Estimates, from a fitted model

# ML-estimated a-axis lattice constant [Å]; ML-estimated thermal conductivity [W/(m K)]
H5InP2S7 (#186) 9.55 1.46
NiO6Pb2Re (#225) 7.96 1.91
Al3P2Sb (#216) 5.674 20.9
MnN2Sr (#166) 4.156 5.9
Co3InK (#221) 4.686 10.2
R-3 Na16Ta2N8O 8.00 2.61
O2Rb2Sr (#139) 4.174 1.59
I4/mmm DyCo2B2 3.542 42.8
CaLiSb (#194) 4.926 3.05
Er10Ga3Os (#194) 8.82 0.95
GaO8SmV2 (#141) 7.18 4.47
CoNa2O7V2 (#113) 8.52 1.80
Mg3Bi1.98Te0.02 (#164) 4.669 1.27
ordered Ga0.75Al0.25 (#225) 6.59 76
O3P2Rb3 (#166) 8.18 1.13
Li1.5Fe0.5ONaSe (#129) 4.402 2.42
MnSSb (#198) 5.834 2.52
I41/amd Y0.99In0.01VO4 7.18 9.7
Ti0.24V0.17Zr0.17Mn0.17Co0.1632Rh0.0068Fe0.08 (#194) 5.263 9.9
BaH2LiO2Sm (#139) 4.138 1.88
P-43m Mn2.68InSn0.32 5.698 8.3
P63/mmc SmZn3As3 4.226 2.40
CdO0.2Se0.8 (#216) 6.084 2.96
Ti0.8Sc1.2Mo3 (#229) 5.454 31.6
GdO8TbV2 (#141) 7.20 6.9
GeRu2Tm (#225) 6.51 21.8
I4/mmm HfAl3NiGe 5.316 16.6
PtTbTl (#189) 7.55 10.3
Pt0.4Re0.6 (#194) 2.866 39.3
CrSb0.34Te0.66 (#194) 4.399 5.2
P4/nmm NbGeSe 3.611 6.4
P213 LaCu 4.479 15.4